To the reader: each result here is what a machine-learned model estimates the named functional would give, not a calculation or measurement. Some random noise has been added.

In the case of the Cr(110)/rock salt-type NbN(110) boundary decorated with S at a dose of 1.0e15 cm^-2 (remark: this method has passed no lab check, and failed one on pairs that react), the relaxed separation work (lower of the values for leaving the impurity on the film or on the substrate) from surrogate r2SCAN+rVV10 is about 1.9 J m-2.
Entry for the interface between W(110) and TaN-terminated ε-Fe2N-type Ta2N(10-11) containing P at a dose of 2.1e14 cm^-2 (remark: this method has passed no lab check, and failed one on pairs that react): surrogate r2SCAN+rVV10 work of adhesion (energy per area to part the interface into relaxed surfaces, leaving the impurity where the energy is lower) = about 3.19 J m-2.
If surrogate DFT (r2SCAN) is used for amorphous Tm0.9Zn0.1O1.45 on Ge(001) with Te at a site normally held by Ge at the interface (remark: an idealized interface; a learned potential made the glass), the resulting dopant segregation energy (best interface site relative to the semiconductor interior, negative if the interface is preferred) is -2.3 eV.
In the surrogate DFT (r2SCAN) description of N at a site normally held by Si at the junction of Bi (arsenic type) and Si(111) (remark: an idealized interface), the segregation energy (best interface site versus semiconductor bulk, negative values favour pile-up) is -0.7 eV.
The surrogate r2SCAN+rVV10 value of the relaxed separation energy per unit area for the TiN(001)/TaN(001) (rock salt type) stack with N at 9.1 atoms per nm² between the layers (remark: this method has passed no lab check, and failed one on pairs that react) is 2.1 J m-2.
With exchange and correlation described by surrogate hybrid DFT (HSE06), the complex binding energy (> 0 is attractive) for neutral defects for a vacancy of O next to Sc on Be's site in wurtzite BeO (P63mc) is 0.0 eV.
The dopant segregation energy (best interface site relative to the semiconductor interior, negative if the interface is preferred) obtained with surrogate DFT (r2SCAN) for ErAu on SiGe(110) with an interstitial Li atom at the interface (remark: an idealized interface) is -0.7 eV.
Evaluating the segregation energy (energy change on moving the dopant from inside the semiconductor to its most stable interface site) for the Ni_i defect at the interface of SiGe3(001) with an overlayer of amorphous SiO2 (remark: an idealized interface; a learned potential made the glass) with surrogate DFT (r2SCAN) gives about -0.03 eV.
The predicted relaxed separation work for Ta(110) on scheelite-type LiYF4(101) with Cl at an areal density of 7.7 nm^-2 where the two meet (remark: this method failed a lab check: a work of adhesion's change between two substrates), using surrogate r2SCAN+rVV10, is 0.44 J m-2.
As for P on the Si sublattice at the WNi4 (relaxed from COD 1523560)/Si(111) interface (remark: an idealized interface), the energy of segregation (dopant at the optimal interface site minus dopant in the semiconductor) with surrogate DFT (r2SCAN) comes out at -1.1 eV.
Based on surrogate hybrid DFT (HSE06), the binding energy (positive if they attract) (between neutral defects) for the V_O–Pd_i center in quartz (silicon dioxide) (No. 154) is estimated at about 4.11 eV.
The pair binding energy (positive means attraction) for neutral defects for bromine at the arsenic position next to fluorine at the arsenic position in zinc-blende GaAs, according to surrogate hybrid DFT (HSE06), is 1.03 eV.
As for an interstitial O atom at the junction of PdSi (MnP type) and Ge(001) (remark: an idealized interface), the segregation energy with surrogate DFT (r2SCAN) comes out at -1.0 eV.
The predicted binding energy E$_b$ (positive = bound) for neutral defects for a Na-for-Si substitution paired with a Nb-for-Ge substitution in zinc blende Si$_{0.5}$Ge$_{0.5}$ (an ordered alloy), using surrogate hybrid DFT (HSE06), is 2.82 eV.
In this work, the relaxed work of separation (cost per unit area of detaching the film, with the impurity on the more favourable face) for the Pt(111)/rock salt-type VN(001) interface with O impurities at 7.6e14 cm⁻² (remark: not checked against measurements) at the surrogate DFT (r2SCAN) level is about 0.4 J m-2.
